Estimated by a model fitted to DFT

V2C (111) with a CaTi2O4 (001) overlayer was studied in ML-r2SCAN+rVV10, where its ideal work of separation equals 2.8 J/m^2.